Estimates for ideal, clean interfaces

Fm-3m Pb(100) on P6422 TaSi2(10-10); ML-predicted r2SCAN+rVV10; work of interfacial separation: 1.8 J m-2
IrO<sub>2</sub>(101) on top of LaRu<sub>2</sub>(111); ML-predicted r2SCAN+rVV10; work of interfacial separation: 3.5 J m-2
ScSe(100) on top of HgIn(01-12); ML-predicted r2SCAN+rVV10; work of interfacial separation: 1 J m-2
Ca<sub>3</sub>GeO(110) on top of MgPSe<sub>3</sub>(0001); ML-predicted r2SCAN+rVV10; work of interfacial separation: 1 J m-2